According to ML-r²SCAN, a (107)-oriented surface of CaAuZn₂Ge (#107) has a workfunction of 3.93 eV.
At the ML-r²SCAN level, a (010)-oriented surface of Ba₃In₂ (#8) shows a workfunction of 2.42 eV.
At the ML-r²SCAN level, the (110) surface of ZrNi9Ge3 (P213) shows a workfunction of 4.51 eV.
According to ML-r²SCAN, a (010)-oriented surface of BaCaAgZn (#38) has a workfunction of 2.45 eV.
According to ML-r²SCAN+rVV10, a (100)-oriented surface of CuAsTe (#12) has a workfunction of 4.52 eV.
According to ML-r²SCAN, a (114)-oriented surface of IrV₂Ru₂ (#139) has a workfunction of 4.48 eV.
According to ML-r²SCAN, a (010)-oriented surface of CaNiGe₂ (#63) has a workfunction of 4.09 eV.
At the ML-r²SCAN level, the (10-11) surface of Y3Al7Ag5Pd (R-3m) shows a workfunction of 3.90 eV.